Surrogate-model predictions

Q: What does surrogate r²SCAN+rVV10 give for RbSmS2(10-11) [R-3m] covered by Pt(100) [Fm-3m] (remark: this method failed a lab check: work of separation)?
A: The W_sep is 1.45 J m⁻².

Task: estimate the surrogate r²SCAN+rVV10 result for Pnma LaScO3(111) on R-3m RbLuSe2(10-14).
Answer: W_sep 0.81 J m⁻²

Task: estimate the surrogate r²SCAN+rVV10 result for CuAl(001) [C2/m] covered by VN(100) [Fm-3m].
Answer: W_sep 2.22 J m⁻²

Q: What does surrogate r²SCAN+rVV10 give for K3Bi(10-10) [P6_3/mmc] covered by MoS2(0001) [P6_3/mmc]?
A: The W_sep is 0.35 J m⁻².